Approximate values from a learned model for real and hypothetical materials (not simulated directly):

an ML model of a dielectric-dependent hybrid + spin-orbit coupling run on LaGaO3/LaSc0.5Al0.5O3 grown on K0.5Na0.5TaO3(001) (remark: this method failed a lab check) finished: valence band offset of LaGaO3 with respect to LaAl0.5Sc0.5O3 = 0.00 eV
an ML model of a dielectric-dependent hybrid + spin-orbit coupling run on β-Al1.25In0.25Ga0.5O3/β-Al0.75In0.5Ga0.75O3 on β-AlIn0.25Ga0.75O3(−201) (remark: this method failed a lab check) finished: valence band offset of β-Al1.25In0.25Ga0.5O3 with respect to β-Al0.75In0.5Ga0.75O3 = -0.45 eV
an ML model of a dielectric-dependent hybrid + spin-orbit coupling run on LaGaO3/SrHfO3 grown on AgTaO3(001) (remark: this method failed a lab check) finished: valence band offset of LaGaO3 with respect to SrHfO3 = 0.40 eV
an ML model of a dielectric-dependent hybrid + spin-orbit coupling run on β-Ga1.5Al0.5O3/β-Ga0.75Al1.25O3 grown on β-Ga2O3(−201) (remark: this method failed a lab check) finished: valence band offset of β-Al0.5Ga1.5O3 with respect to β-Al1.25Ga0.75O3 = 0.25 eV
an ML model of a dielectric-dependent hybrid + spin-orbit coupling run on BaTi0.5Hf0.5O3/LaInO3 grown on SrHfO3(001) (remark: this method failed a lab check) finished: valence band offset of BaHf0.5Ti0.5O3 with respect to LaInO3 = -0.09 eV
an ML model of a dielectric-dependent hybrid + spin-orbit coupling run on LaAl0.25In0.75O3/Ba0.5Sr0.5TiO3 on La0.5Y0.5Sc0.5Lu0.5O3(001) (remark: this method failed a lab check) finished: valence band offset of LaAl0.25In0.75O3 with respect to Ba0.5Sr0.5TiO3 = -0.21 eV
an ML model of a dielectric-dependent hybrid + spin-orbit coupling run on BiY0.25Al0.75O3/BaZrO3 grown on NdScO3(001) (remark: this method failed a lab check) finished: valence band offset of BiAl0.75Y0.25O3 with respect to BaZrO3 = 0.80 eV
an ML model of a dielectric-dependent hybrid + spin-orbit coupling run on SrSnO3/LaScO3 on BiSc0.25In0.75O3(001) (remark: this method failed a lab check) finished: valence band offset of SrSnO3 with respect to LaScO3 = -0.58 eV
an ML model of a dielectric-dependent hybrid + spin-orbit coupling run on PbSnO3/CaSn0.25Zr0.75O3 grown on Ba0.5Sr0.5HfO3(001) (remark: this method failed a lab check) finished: valence band offset of PbSnO3 with respect to CaZr0.75Sn0.25O3 = 0.96 eV
an ML model of a dielectric-dependent hybrid + spin-orbit coupling run on β-In0.5Al0.5GaO3/β-Ga1.25Al0.75O3 grown on β-Al1.25In0.25Ga0.5O3(010) (remark: this method failed a lab check) finished: valence band offset of β-Al0.5In0.5GaO3 with respect to β-Al0.75Ga1.25O3 = 0.24 eV
an ML model of a dielectric-dependent hybrid + spin-orbit coupling run on β-Ga2O3/β-Ga1.5In0.5O3 grown on β-Ga2O3(001) (remark: this method failed a lab check) finished: valence band offset of β-Ga2O3 with respect to β-In0.5Ga1.5O3 = -0.12 eV
an ML model of a dielectric-dependent hybrid + spin-orbit coupling run on β-Al0.25In0.25Ga1.5O3/β-Al1.5In0.25Ga0.25O3 on β-In0.25Ga1.75O3(−201) (remark: this method failed a lab check) finished: valence band offset of β-Al0.25In0.25Ga1.5O3 with respect to β-Al1.5In0.25Ga0.25O3 = 0.30 eV
an ML model of a dielectric-dependent hybrid + spin-orbit coupling run on KTaO3/Bi0.5La0.5ScO3 grown on SrTiO3(001) (remark: this method failed a lab check) finished: valence band offset of KTaO3 with respect to La0.5Bi0.5ScO3 = -1.18 eV
an ML model of a dielectric-dependent hybrid + spin-orbit coupling run on Bi0.5La0.5AlO3/Sr0.5Ba0.5TiO3 grown on PbGeO3(001) (remark: this method failed a lab check) finished: valence band offset of La0.5Bi0.5AlO3 with respect to Ba0.5Sr0.5TiO3 = 0.09 eV
an ML model of a dielectric-dependent hybrid + spin-orbit coupling run on SrTi0.25Sn0.75O3/LaScO3 grown on GdScO3(001) (remark: this method failed a lab check) finished: valence band offset of SrSn0.75Ti0.25O3 with respect to LaScO3 = -0.47 eV
an ML model of a dielectric-dependent hybrid + spin-orbit coupling run on Na0.5K0.5TaO3/CaTi0.5Hf0.5O3 grown on PbTiO3(001) (remark: this method failed a lab check) finished: valence band offset of K0.5Na0.5TaO3 with respect to CaHf0.5Ti0.5O3 = 0.01 eV